Estimates, from a fitted model

ML-estimated energy of formation [eV/atom]
CeZr₂ is -0.07
Ca2FeO3I is -2.48
Sr₁₉Mn₉P₉ is -0.71
SnPdF₆ is -2.20
K4MnGe2O7 is -2.06
Al₀.₁₆Ga₀.₈₄N is -0.87
LiMnI₃ is -1.03
Na₂O₃ is -1.07
Mn₃Sb₂ is -0.16
technetium ditelluride is -0.24
NdO0.6F0.4BiS2 is -1.89
V₃O₇F is -2.42
InS0.3Se0.7Br is -0.84
CrPbS₄ is -0.53
Ag₂Te₃ is -0.07
Sr(HSe)₂ is -0.96
AgHoF₄ is -3.27
NaSi₃ is -0.02
MgPt is -0.80
LiTaS₃ is -1.19
BaMn₅ (space group Cmcm) is 0.00
AlFeSn is -0.12
Tb₂Se₂S is -2.24
Tl2Hg2PdBr8 is -0.69
Li₆La₃Eu₆Ga₁₀ is -0.46
Cu₈GeTe₆ (space group F4̄3m) is -0.15
HO₅VZn₂ is -1.91
HfRu₂ is -0.40
BiS₀.₇₇Se₀.₂₃I is -0.39
GaS₂ is -0.74
Zr5Al3 is -0.47
Ti₂CrRh is -0.46